an ML model of a dielectric-dependent hybrid + spin-orbit coupling predicts that the junction between β-Al0.5In0.25Ga1.25O3 and β-Al1.25In0.5Ga0.25O3, strained to β-Al0.5Ga1.5O3 (−201) (remark: this method failed a lab check) has an Ec(β-Al1.25In0.5Ga0.25O3) - Ec(β-Al0.5In0.25Ga1.25O3) of 0.33 eV.